Neural-network predictions for real and hypothetical materials (not first-principles results).

Calculations on orthorhombic Ca2TaWN5 (space group Cmc21) with ML-r2SCAN meta-GGA yield a hole effective mass of 1.7 m_e.
With ML-HSE06 with spin-orbit coupling where it matters, averaged at 300 K, over all directions, we obtain for rhombohedral ordered Hg0.2Zn0.8S (space group R3m) a direction-averaged hole mass from HSE06 of 0.9 m_e.
Calculations on monoclinic UPO4·H2O (space group C2/c) with ML-r2SCAN meta-GGA yield a hole effective mass of 26 m_e.
With ML-r2SCAN+U, we obtain for monoclinic AlHfO2(BO3) (space group Cc) a hole effective mass of 3 m_e.
With ML-r2SCAN meta-GGA, we obtain for cubic BaSrCaSeO6 (space group F-43m) a hole effective mass of 2.4 m_e.
With ML-r2SCAN+rVV10, we obtain for triclinic C18H15Br6NO5 (space group P1) a hole effective mass of 10 m_e.
With ML-r2SCAN meta-GGA, we obtain for triclinic C13H16N2O5 (space group P-1) a hole effective mass of 10 m_e.
Calculations on monoclinic K16CaZr7Br4Cl42 (space group P21/m) with ML-r2SCAN meta-GGA yield a hole effective mass of 11 m_e.
Calculations on triclinic Tl2SeBr4Cl2 (space group P-1) with ML-r2SCAN+rVV10 yield a hole effective mass of 1.7 m_e.
With ML-r2SCAN+rVV10, we obtain for (C6H10N2)Br2 (space group P-1) a hole effective mass of 4 m_e.
With ML-r2SCAN+U, we obtain for Y2NiTiO6 (space group Pna21) a hole effective mass of 7 m_e.
With ML-r2SCAN+rVV10, we obtain for orthorhombic RbGeH3 (space group Pmn21) a hole effective mass of 0.8 m_e.
With ML-r2SCAN meta-GGA, we obtain for monoclinic Li4Ge9O20 (space group C2) a hole effective mass of 10 m_e.
Calculations on orthorhombic Na2CoGeO4 (space group Pmn21) with ML-r2SCAN+U yield a hole effective mass of 15 m_e.
Calculations on monoclinic Mg2TaMn6BiO18 (space group C2) with ML-r2SCAN+U yield a hole effective mass of 6 m_e.
With ML-HSE06 with spin-orbit coupling where it matters, averaged at 300 K, over all directions, we obtain for tetragonal Mn2SnTe4 (space group I-4) a direction-averaged hole mass from HSE06 of 0.7 m_e.
Calculations on orthorhombic Ba5Cd3Mn7TiO24 (space group Imm2) with ML-r2SCAN+U yield a hole effective mass of 5 m_e.
Calculations on triclinic Tm2ZrSc3P3S17 (space group P-1) with ML-r2SCAN+rVV10 yield a hole effective mass of 3 m_e.
Calculations on tetragonal Ga2SnTe4 (space group P4/n) with ML-r2SCAN+rVV10 yield a hole effective mass of 0.5 m_e.
With ML-r2SCAN+rVV10, we obtain for monoclinic C17H13NO4 (space group P21) a hole effective mass of 10 m_e.
With ML-r2SCAN+U, we obtain for monoclinic Mn7In3NiF23 (space group Cc) a hole effective mass of 17 m_e.
With ML-r2SCAN+rVV10, we obtain for orthorhombic Sr3Ta2VAg3Se8S4 (space group Imm2) a hole effective mass of 0.9 m_e.
With ML-r2SCAN+rVV10, we obtain for RbSi2O3(AsO4) (space group P42/m) a hole effective mass of 5 m_e.
With ML-r2SCAN+rVV10, we obtain for triclinic C8H7N3O3S (space group P-1) a hole effective mass of 7 m_e.
With ML-r2SCAN+U+rVV10, we obtain for triclinic NaMnBr4 (space group P-1) a hole effective mass of 3.1 m_e.
Calculations on monoclinic GaTi4SbO12 (space group P2/m) with ML-r2SCAN meta-GGA yield a hole effective mass of 2.5 m_e.
Calculations on Ba3Ca3BrN3F2 (space group C2/c) with ML-r2SCAN meta-GGA yield a hole effective mass of 6 m_e.
With ML-r2SCAN meta-GGA, we obtain for FrPoF6 (space group R-3m) a hole effective mass of 8 m_e.
Calculations on hexagonal Y3AgSnSe7 (space group P63) with ML-r2SCAN+rVV10 yield a hole effective mass of 1.0 m_e.
With ML-r2SCAN+rVV10, we obtain for monoclinic Cs3BSe3 (space group P21/c) a hole effective mass of 6 m_e.
With ML-r2SCAN+U, we obtain for tetragonal Fe8As6IrSeO30 (space group P42nm) a hole effective mass of 6 m_e.
With ML-r2SCAN meta-GGA, we obtain for triclinic ordered KNa0.5Li0.5Mg3O4 (space group P-1) a hole effective mass of 5 m_e.